# Machine-learning estimates for known or invented materials

[ML-DFT (r2SCAN)] Sc3OsAuGa3 (P-6): plasma frequency = 3.7 eV